1L ZrNCl contacted by Cr(110) / ML-r²SCAN+rVV10 / unrelaxed work of separation W_sep 0.88 J m⁻²
1L MoSSe (Se side down) contacted by Rh(100) / ML-r²SCAN+rVV10 / unrelaxed work of separation W_sep 1.57 J m⁻²
1L PdSe₂ contacted by Re(101̄0) / ML-r²SCAN+rVV10 / unrelaxed work of separation W_sep 5.24 J m⁻²
1L SnS contacted by VN(100) / ML-r²SCAN+rVV10 / unrelaxed work of separation W_sep 0.66 J m⁻²
1L MoSi₂N₄ contacted by NiSi₂(111) / ML-r²SCAN+rVV10 / unrelaxed work of separation W_sep 0.31 J m⁻²
1L GaS contacted by PdBi₂ / ML-r²SCAN+rVV10 / unrelaxed work of separation W_sep 0.25 J m⁻²
1L ZrSe₂ contacted by PtTe / ML-r²SCAN+rVV10 / unrelaxed work of separation W_sep 0.30 J m⁻²
1L TiS₃ contacted by NbC(100) / ML-r²SCAN+rVV10 / unrelaxed work of separation W_sep 0.84 J m⁻²
1L TiS₃ contacted by VSe₂ / ML-r²SCAN+rVV10 / unrelaxed work of separation W_sep 0.31 J m⁻²
1L MoSi₂N₄ contacted by Pd(111) / ML-r²SCAN+rVV10 / unrelaxed work of separation W_sep 0.61 J m⁻²
monolayer BiOI on Sc(0001) / ML-r²SCAN+rVV10 / unrelaxed work of separation W_sep 1.22 J m⁻²
1L SnS contacted by Nb₂CS₂ / ML-r²SCAN+rVV10 / unrelaxed work of separation W_sep 0.41 J m⁻²
monolayer Bi2Se3 on Cr(110) / ML-r²SCAN+rVV10 / unrelaxed work of separation W_sep 5.02 J m⁻²
1L MoSSe (Se side down) contacted by Zr(101̄0) / ML-r²SCAN+rVV10 / unrelaxed work of separation W_sep 2.02 J m⁻²
monolayer HfSe2 on NiSi2(110) / ML-r²SCAN+rVV10 / unrelaxed work of separation W_sep 0.36 J m⁻²
1L SnS contacted by Cr(100) / ML-r²SCAN+rVV10 / unrelaxed work of separation W_sep 4.76 J m⁻²
monolayer antimonene on Re(0001) / ML-r²SCAN+rVV10 / unrelaxed work of separation W_sep 1.57 J m⁻²
monolayer SnS2 on Cu3Au(111) / ML-r²SCAN+rVV10 / unrelaxed work of separation W_sep 1.33 J m⁻²
1L SnS₂ contacted by Pt(110) / ML-r²SCAN+rVV10 / unrelaxed work of separation W_sep 2.15 J m⁻²
1L PdSe₂ contacted by TaC(100) / ML-r²SCAN+rVV10 / unrelaxed work of separation W_sep 1.49 J m⁻²
1L SnSe contacted by Sn(101) / ML-r²SCAN+rVV10 / unrelaxed work of separation W_sep 0.54 J m⁻²
1L WSSe (Se side down) contacted by ZrSiTe / ML-r²SCAN+rVV10 / unrelaxed work of separation W_sep 0.29 J m⁻²
monolayer WSSe (Se side down) on Cu3Au(111) / ML-r²SCAN+rVV10 / unrelaxed work of separation W_sep 0.65 J m⁻²
monolayer PdS2 on Ag(110) / ML-r²SCAN+rVV10 / unrelaxed work of separation W_sep 0.81 J m⁻²